Values estimated by a neural network for materials that may not exist.

K2 Na2 P2 S6 in #12 was studied in ML-r²SCAN+rVV10 shifted to the HSE06 gap, where its nc(589 nm) equals 2.05.